Fm-3m Al(111) on R-3m NaYS2(10-14) was studied in ML-r2SCAN+rVV10 (remark: this method failed a lab check), where its separation work equals 0.60 J m-2.
Within ML-r²SCAN, a (110)-oriented Bi$_{2}$Ge$_{2}$O$_{7}$ surface (space group C2/m) (from the bulk band edges) is found to have a valence band maximum below the vacuum level of 6.39 eV.
Within ML-r²SCAN, In$_{3}$Ag$_{10}$Ge$_{3}$Se$_{5}$ (space group P2/m) is found to have a bare plasma frequency ω$_{pl}$ of 2.52 eV.
Sr2CaLaIr (space group P4/mmm) was studied in ML-r²SCAN, where its estimated electronic band gap equals 0.00 eV.